Task: estimate the ML-r²SCAN+rVV10 result for orthorhombic AlInN2(010) [wurtzite (10-10)] grown on orthorhombic ScGe2(010), fit 3 (remark: this method failed a lab check).
Answer: interface separation energy 2.5 J/m²

Task: estimate the ML-r²SCAN+rVV10 result for cubic ZnS(111)A grown on cubic SrO(100) (remark: this method failed a lab check).
Answer: interface separation energy 1.0 J/m²

Q: What does ML-r²SCAN+rVV10 give for orthorhombic SrSn(010) grown on tetragonal Ca4As2O(001) (remark: this method failed a lab check)?
A: The interface separation energy is 0.7 J/m².

Q: What does ML-r²SCAN+rVV10 give for hexagonal Be(0001) grown on hexagonal BN(0001) (remark: this method failed a lab check)?
A: The interface separation energy is 0.3 J/m².

Task: estimate the ML-r²SCAN+rVV10 result for I-42d SiO2(110) on R-3m RbHoS2(0001) (remark: this method failed a lab check).
Answer: interface separation energy 0.5 J/m²

Q: What does ML-r²SCAN+rVV10 give for I41/amd Mo2N(001) on P63/mmc MoS2(0001) (remark: this method failed a lab check)?
A: The interface separation energy is 1.4 J/m².

Task: estimate the ML-r²SCAN+rVV10 result for tetragonal Sr2Nb5O9(001) grown on tetragonal MoO2(100) (remark: this method failed a lab check).
Answer: interface separation energy 1.8 J/m²

Task: estimate the ML-r²SCAN+rVV10 result for Pm-3m BaNbO3(110) on P-6m2 WN(10-10) (remark: this method failed a lab check).
Answer: interface separation energy 1.8 J/m²

Task: estimate the ML-r²SCAN+rVV10 result for orthorhombic Zn2SnO4(001) [spinel (100)] grown on tetragonal ZnSiAs2(101) (remark: this method failed a lab check).
Answer: interface separation energy 1.0 J/m²

Q: What does ML-r²SCAN+rVV10 give for F-43m InSb(110) on Pca21 ZrO2(100) (remark: this method failed a lab check)?
A: The interface separation energy is 0.4 J/m².

Q: What does ML-r²SCAN+rVV10 give for Pm-3m ZrRh3(110) on Fd-3m Si(100), fit 4 (remark: this method failed a lab check)?
A: The interface separation energy is 4.8 J/m².

Task: estimate the ML-r²SCAN+rVV10 result for rhombohedral KLuS2(10-14) grown on cubic Xe(111) (remark: this method failed a lab check).
Answer: interface separation energy 0.2 J/m²

Q: What does ML-r²SCAN+rVV10 give for P4/mmm PdHg(101) on P42/mnm SnO2(110) (remark: this method failed a lab check)?
A: The interface separation energy is 1.2 J/m².

Task: estimate the ML-r²SCAN+rVV10 result for cubic TiNiSn(100) grown on rhombohedral CaCN2(01-12), fit 2 (remark: this method failed a lab check).
Answer: interface separation energy 0.9 J/m²

Task: estimate the ML-r²SCAN+rVV10 result for rhombohedral NaRhO2(10-14) grown on tetragonal LaCuOSe(102) (remark: this method failed a lab check).
Answer: interface separation energy 1.4 J/m²

Task: estimate the ML-r²SCAN+rVV10 result for ε-GaSe(0001) grown on tetragonal CuAlS2(110) (remark: this method failed a lab check).
Answer: interface separation energy 0.2 J/m²